A fitted model's guesses

When InGa2Si3Ag3S12 (R32, #155) is calculated with ML-DFT (r2SCAN), the bulk modulus under hydrostatic loading is 39 GPa.